{"compound": "Al3 As4 Ga1", "space_group": "No. 215", "system": "iron incorporated on the gallium sublattice", "method": "ML-HSE06", "remark": "further charges may be stable", "(0/-1) acceptor level above the valence band [eV]": 0.69}
{"compound": "K1 O8 Pu1 S2", "space_group": "No. 2", "system": "(010) facet", "method": "ML-r²SCAN", "ionization potential (IP) [eV]": 4.49}
{"compound": "Ag2HgSnTe3S", "space_group": "Cm", "system": "Co on Sn's site, in the growth that favours it most", "method": "ML-r2SCAN+rVV10 with HSE06 band edges", "remark": "further charges may be stable", "formation energy (EF = Eg/2) [eV]": 1.54}
{"compound": "Co4 Ga3 Zn1", "space_group": "No. 166", "method": "ML-r²SCAN", "plasma energy [eV]": 3.88}
{"compound": "MoSSe monolayer (Se side down) in contact with Ru(0001)", "method": "ML-r2SCAN+rVV10", "unrelaxed work of separation W_sep [J m-2]": 1.45}
{"compound": "MgY on top of c-BN(110)", "method": "ML-r2SCAN with HSE06 band edges", "remark": "this method failed a lab check", "n-SBH [eV]": 2.88}
{"compound": "a-Ge–Te–Se (5 at.% Ge, 8 at.% Te and 87 at.% Se)", "method": "ML-r2SCAN+rVV10", "remark": "a learned potential made the glass", "density [g/cm^3]": 4.34}
{"compound": "Cd1 Li1 O4 P1", "space_group": "No. 58", "method": "ML-r²SCAN", "remark": "without LO-TO splitting", "highest optical phonon frequency at Γ [cm-1]": 1114}
{"compound": "AuFe2", "space_group": "Fd-3m", "method": "ML-r²SCAN", "remark": "without LO-TO splitting", "highest optical phonon frequency at Γ [cm-1]": 274}
{"compound": "indium", "space_group": "No. 141", "system": "dilute Sr dopant", "method": "ML-r²SCAN", "impurity solution energy relative to its pure element [eV]": -1.31}
{"compound": "Br18 F6 In4 Nb3 Ru1", "space_group": "No. 9", "method": "ML-r2SCAN+rVV10", "valence-band hole effective mass [m_e]": 9.9}
{"compound": "Fm-3m HfO2(110) on Fm-3m K2Se(111)", "method": "ML-r2SCAN+rVV10", "remark": "this method failed a lab check", "work of separation [J m-2]": 0.68}
{"compound": "P-62m TaN(10-10) on a R-3m CuInO2(01-12) substrate", "method": "ML-r2SCAN+rVV10 with HSE06 band edges", "remark": "this method failed a lab check", "n-SBH [eV]": 0.21}
{"compound": "crystalline RuTa on Al2O3", "method": "ML-r²SCAN", "remark": "a learned potential made the glass; this method failed a lab check", "metal gate effective work function [eV]": 4.24}
{"compound": "Ca9La3Ni4Sn4", "space_group": "P4/nmm", "method": "ML-r²SCAN", "estimated E_gap [eV]": 0.00}
{"compound": "As7 Cs24 O8 V1", "space_group": "No. 63", "method": "ML-TASK", "estimated E_gap [eV]": 1.03}
{"compound": "O33 P2 Ru6 Sr11", "space_group": "No. 12", "method": "ML-r²SCAN", "formation energy from the elements [eV/atom]": -2.25}
{"compound": "Fe(110) on YAlO3(100) (orthorhombic perovskite structure)", "method": "ML-r2SCAN+rVV10 with HSE06 band edges", "n-SBH [eV]": 3.04}
{"compound": "P-3m1 PdTe2(0001)/P6_3/mmc Pr(0001) interface", "method": "ML-r2SCAN+rVV10", "remark": "this method failed a lab check", "work of separation [J m-2]": 2.36}
{"compound": "Al3 Cu7 Th2", "space_group": "No. 10", "method": "ML-r²SCAN", "formation energy from the elements [eV/atom]": -0.34}
{"compound": "BL Nb2PdTe6", "method": "ML-r2SCAN+rVV10", "remark": "this method failed a lab check", "work of separation [J m-2]": 0.360}
{"compound": "Ba3 Rb2 Se4", "space_group": "No. 69", "system": "neutral selenium monovacancy, in the selenium-rich limit", "method": "ML-r2SCAN+rVV10", "formation enthalpy [eV]": 4.74}
{"compound": "Bi0.5La0.5LuO3/AgNbO3 heterojunction grown on KNbO3(001)", "method": "an ML model of a dielectric-dependent hybrid + SOC", "remark": "this method failed a lab check", "barrier height for electrons going from La0.5Bi0.5LuO3 to AgNbO3 [eV]": -1.93}
{"compound": "Ca0.5Pb0.5Zr0.25Hf0.75O3/SrZrO3 heterojunction grown on PbSn0.5Ti0.5O3(001)", "method": "an ML model of a dielectric-dependent hybrid + SOC", "remark": "this method failed a lab check", "barrier height for electrons going from Ca0.5Pb0.5Zr0.25Hf0.75O3 to SrZrO3 [eV]": -0.06}
{"compound": "Ba6 Bi6 Na3 O11", "space_group": "No. 166", "method": "ML-r2SCAN+rVV10", "bulk modulus B [GPa]": 51.8}
{"compound": "a-Zr-La-Al-O-N (cation ratio Zr:La:Al = 70:26:4, N/(N+O) = 0.5)", "method": "ML-r2SCAN with HSE06's shift", "remark": "a learned potential made the glass; this method failed a lab check", "estimated optical band gap (Tauc) [eV]": 3.03}
{"compound": "Rh1 Si1 Th1", "space_group": "No. 129", "system": "(001) facet", "method": "ML-RPBE", "RPBE adsorption energy of C [eV]": 2.26}
{"compound": "phosphorus pentoxide", "space_group": "No. 135", "system": "(110) facet", "method": "ML-r²SCAN", "surface energy [J m-2]": 0.42}
{"compound": "F27 Ni3 Pd3 Sb1 Xe2", "space_group": "No. 19", "system": "(011) facet", "method": "ML-r2SCAN+rVV10", "surface energy [J m-2]": 0.40}
{"compound": "amorphous Hf67N18Mg15 oxynitride with 6% N", "method": "ML-r2SCAN+rVV10", "remark": "a learned potential made the glass", "density [g/cm^3]": 8.09}
{"compound": "P6_3/mmc Zr(0001)/P6_3mc CdS(10-10) interface", "method": "ML-r2SCAN+rVV10", "remark": "this method failed a lab check", "work of separation [J m-2]": 2.34}
{"compound": "Cs1 F6 Li1 Ti1", "space_group": "No. 60", "system": "neutral titanium monovacancy, in the titanium-rich limit", "method": "ML-r²SCAN", "formation enthalpy [eV]": 16.49}